Estimates, from a fitted model

FeF$_{5}$ datasheet
ML-estimated high-frequency relative permittivity (typ.): 2.84
Short answer: ML-estimated high-frequency permittivity of Li$_{2}$FeSe$_{2}$O$_{8}$ [P2$_{1}$/c, monoclinic] is 3.15.